Estimated by a model fitted to DFT

## MgO (space group Fm-3m), Co at an interstitial site next to Zr occupying one Mg site
estimated HSE06 results
remark: shallow levels aren't counted
transition level below conduction band (+3/+2): 2.48 eV

## polar orthorhombic HfO2, I interstitial [-1]
surrogate r2SCAN results
activation energy for migration: 1.14 eV

## BeO, C in interstitial configuration in charge state +4, wurtzite
ML-r2SCAN results
activation energy for migration: 2.67 eV

## α-quartz SiO2, Ag on Si's site next to N on O's site
ML-estimated HSE06 results
remark: shallow levels aren't counted
location of ε(-1/-2) above the valence band edge: 4.29 eV